Learned estimates of DFT results for materials that may not exist (not first-principles results):

rhombohedral HgMg6Te7 [#146]
functional: ML-r²SCAN+rVV10
ρ: 4.43 g/cm^3

tetragonal SrLu2F8 [#96]
functional: ML-r2SCAN
elastic modulus c11: 139 GPa

monoclinic Na2Rh2S3O [#11]
functional: ML-r2SCAN
r2SCAN band gap without spin-orbit coupling: 1.14 eV

Ag2HgAsTeSe3 [P-1], at 300 K
functional: ML-r²SCAN+rVV10
κ-weighted median phonon speed: 1.088 km s⁻¹

orthorhombic AlFeRu2Sb2 [#31]
functional: ML-r2SCAN
atomisation energy per atom including spin-orbit effects: 4.46 eV per atom

trigonal Fr2Zr(AsO4)2 [#164]
functional: ML-r2SCAN
energy separation to the next conduction band: 0.40 eV

tetragonal ordered Ba0.5Ca0.5F2 [#123], (201) surface plane
functional: ML-r2SCAN
direction-averaged surface stress (tensile positive): 1.06 N/m

tetragonal SrGeP2 [#122]
functional: ML-r2SCAN
predicted volume deformation potential of the band gap aV: 2.93 eV

Ho5Ga2Ni3Sb10 [Pbcn]
functional: ML-r2SCAN
interband part of Im ε(ω) at a photon energy of 0.75 eV: 36.7

tetragonal Y5Sb2Fe [#140]
functional: ML-r2SCAN
400–700 nm absorption cross section per volume of a sphere in water in the small-particle limit: 17.9 μm²/μm³

PrSF [R-3m]
functional: ML-r²SCAN+SOC
hole-band spin splitting: 0.00 meV

monoclinic Ca2Ni3O8 [#12], (100) surface plane, from the bulk band edges
functional: ML-r²SCAN+U
CBM depth below vacuum: 1.84 eV